Learned estimates of DFT results for possibly hypothetical materials:

Calculations on the amorphous SiO$_{2}$/HfO$_{2}$ interface modified by an oxide layer of 50 at.% Ca and 50 at.% Th on a cation basis with ML-r2SCAN (remark: a learned potential made the glass; this method failed a lab check; the HfO2 is largely crystalline) yield a V$_{th}$ shift of -0.644 V.
With ML-DD-RSH-CAM, we obtain for N vacancy in La2AlN3 (C2/c) (remark: further charges may be stable) a (0/+1) thermodynamic transition level above the valence band edge of 2.76 eV.